Bi₂IrO₅ (space group P2₁/c), (100) facet | ML-r²SCAN+rVV10 | work function 4.02 eV
a-(SiO₂)₀.₆₇₅(P₂O₅)₀.₁₆₃(B₂O₃)₀.₀₈₈(GeO₂)₀.₀₇₅ | ML-DFT-r2SCAN (remark: a learned potential made the glass) | static dielectric constant 4.18
film of Sb(0001) on HfN(110) | ML-r²SCAN+rVV10 (remark: this method failed a lab check) | work of separation 1.57 J/m²
LaHf₂FeMo₂O₁₃ (space group Pnma) | ML-DFT-HSE06 | static dielectric constant 15.6
a-Y₀.₆Hf₀.₂₅Si₀.₁₅O₀.₉₄N₀.₅₁ | ML-r²SCAN+rVV10 (remark: a learned potential made the glass) | Young's modulus 120 GPa
a-(SiO₂)₀.₆₁₄(MgO)₀.₃₂₈(Ta₂O₅)₀.₀₅₈ | ML-DFT-r2SCAN (remark: a learned potential made the glass) | formation energy -2.92 eV/atom
NbVSbO₅ (space group P3₁21) | ML-DFT-r2SCAN | predicted band gap 0.16 eV
Rb₃Pb₂F₅Cl₂ (space group Fdd2) | ML-DFT-HSE06 | predicted band gap 4.81 eV